Predictions of a model fitted to DFT (not calculations)

When the LaSc₀.₂₅Ga₀.₇₅O₃/Ag₀.₅K₀.₅TaO₃ heterojunction, pseudomorphic on Sr₀.₅Pb₀.₅Zr₀.₇₅Ti₀.₂₅O₃(001) is calculated with an ML model of a dielectric-dependent hybrid + SOC (remark: this method failed a lab check), the CBO (K₀.₅Ag₀.₅TaO₃ relative to LaGa₀.₇₅Sc₀.₂₅O₃) is -2.5 eV.

We ran ML-r²SCAN on a neutral Ti vacancy in Ti3Ir2Sn3 (P-62m) (Ti-rich) and found that its formation enthalpy is 2.1 eV.

We ran ML-r²SCAN on the Li_Ti–Ti_Li double antisite in Li8 Ti1 (I4/mmm) (charge: 0) and found that its ΔE for site exchange of a nearby atom pair is 0.4 eV.

We ran ML-r²SCAN with HSE06 band edges on aluminum replacing magnesium in Ag1 Ga1 Mg2 S4 (I4̄2m) (in the growth that favours it most) (remark: further charges may be stable) and found that its ΔH_f (E_F = E_VBM + E_g/2) is 0.2 eV.